Estimated by a model fitted to DFT

Calculations on Sr (111) on a C (111) (diamond structure) substrate with surrogate r²SCAN+rVV10 (remark: this method failed its lab check) yield a work of separation (WoS) of 1.36 J/m².

Calculations on cubic Nb3Au (100)/cubic TmMg (110) with surrogate r²SCAN+rVV10 yield a work of interfacial separation of 3.14 J/m².

With surrogate r²SCAN+rVV10, we obtain for cubic BN (110)/cubic CaO (100) a work of interfacial separation of 0.58 J/m².

Calculations on I4/mcm Ir3Si(001) on Cmc21 Bi2SiO5(100) with surrogate r²SCAN+rVV10 (remark: this method failed a lab check: work of separation) yield a work of interfacial separation of 2.95 J/m².

Calculations on hexagonal AlTi4N3 (0001)/tetragonal Zr3GeO8 (001) with surrogate r²SCAN+rVV10 (remark: this method failed a lab check: work of separation) yield a work of interfacial separation of 4.24 J/m².

Calculations on cubic MgAg (100)/rhombohedral PtCoO2 (11-20) with surrogate r²SCAN+rVV10 yield a work of interfacial separation of 2.97 J/m².

With surrogate r²SCAN+rVV10, we obtain for Pna21 BiInO3(110) on F-43m GaAs(100) a work of interfacial separation of 0.93 J/m².

Calculations on orthorhombic Hf3AlN (021)/cubic Cu (110) with surrogate r²SCAN+rVV10 yield a work of interfacial separation of 3.73 J/m².

Calculations on P42/mnm IrO2(110) on P42/mnm MgF2(100) with surrogate r²SCAN+rVV10 (remark: this method failed a lab check: work of separation) yield a work of interfacial separation of 0.78 J/m².

Calculations on rhombohedral GaGeTe (0001)/cubic LiCl (100) with surrogate r²SCAN+rVV10 yield a work of interfacial separation of 0.22 J/m².

With surrogate r²SCAN+rVV10, we obtain for cubic Ge (100)/tetragonal Sr2ZnN2 (001) a work of interfacial separation of 1.84 J/m².

With surrogate r²SCAN+rVV10, we obtain for Fd-3m LiGa(111) on Fm-3m ThN(100) a work of interfacial separation of 1.46 J/m².

Calculations on cubic Mo (110)/monoclinic Lu2SiO5 (20-1) with surrogate r²SCAN+rVV10 (remark: this method failed a lab check: work of separation) yield a work of interfacial separation of 1.77 J/m².

Calculations on tetragonal Mo5Ge3 (110)/trigonal SnSe2 (0001) with surrogate r²SCAN+rVV10 (remark: this method failed a lab check: work of separation) yield a work of interfacial separation of 2.75 J/m².

With surrogate r²SCAN+rVV10, we obtain for hexagonal TiB2 (10-11)/cubic Ti2C (110) a work of interfacial separation of 4.42 J/m².

With surrogate r²SCAN+rVV10, we obtain for cubic LaPd3 (100)/tetragonal BaTiO3 (110) (remark: this method failed a lab check: work of separation) a work of interfacial separation of 1.3 J/m².

With surrogate r²SCAN+rVV10, we obtain for tetragonal IrO2 (110)/tetragonal TaMoN (001) a work of interfacial separation of 3.49 J/m².

With surrogate r²SCAN+rVV10, we obtain for SiC (100) [F-43m]/cubic SnF3 (100) a work of interfacial separation of 3.39 J/m².

With surrogate r²SCAN+rVV10, we obtain for cubic Rh2P (110)/cubic YIr2 (110) a work of interfacial separation of 3.78 J/m².

Calculations on cubic Pd (111)/orthorhombic V2C (010) with surrogate r²SCAN+rVV10 yield a work of interfacial separation of 4.68 J/m².

Calculations on hexagonal MoP (10-10)/tetragonal TiAlN2 (001) [rock salt (100)] with surrogate r²SCAN+rVV10 yield a work of interfacial separation of 2.42 J/m².

Calculations on cubic Pd3Sn (100)/tetragonal TiAlN2 (001) [rock salt (100)] with surrogate r²SCAN+rVV10 yield a work of interfacial separation of 3.29 J/m².

With surrogate r²SCAN+rVV10, we obtain for cubic Pb (110)/rhombohedral AlF3 (10-14) (remark: this method failed a lab check: work of separation) a work of interfacial separation of 0.33 J/m².

Calculations on cubic LaZn (110)/cubic MgAu (110) with surrogate r²SCAN+rVV10 yield a work of interfacial separation of 1.86 J/m².

Calculations on hexagonal NbAu2 (11-20)/hexagonal CaP (10-10) with surrogate r²SCAN+rVV10 (remark: this method failed a lab check: work of separation) yield a work of interfacial separation of 2.27 J/m².

Calculations on orthorhombic ScGe2 (010)/hexagonal NbB2 (0001) with surrogate r²SCAN+rVV10 yield a work of interfacial separation of 4.62 J/m².

With surrogate r²SCAN+rVV10, we obtain for P63/mmc Os(0001) on P63/mmc ScTe(10-10) a work of interfacial separation of 1.74 J/m².

Calculations on P6/mmm TaB2(10-11) on Pm-3m K3AuO(100) with surrogate r²SCAN+rVV10 (remark: this method failed a lab check: work of separation) yield a work of interfacial separation of 0.77 J/m².

With surrogate r²SCAN+rVV10, we obtain for cubic BeTe (111)B/orthorhombic Bi2O2S (021) a work of interfacial separation of 0.68 J/m².

With surrogate r²SCAN+rVV10, we obtain for tetragonal Ba2Nb5O9 (001)/rhombohedral AlF3 (11-20) (remark: this method failed a lab check: work of separation) a work of interfacial separation of 1.13 J/m².

With surrogate r²SCAN+rVV10, we obtain for Rh (001) on a C (110) (diamond structure) substrate (remark: this method failed its lab check) a work of separation (WoS) of 5.17 J/m².

With surrogate r²SCAN+rVV10, we obtain for cubic PbTiO3 (100)/tetragonal CaHCl (001) a work of interfacial separation of 0.63 J/m².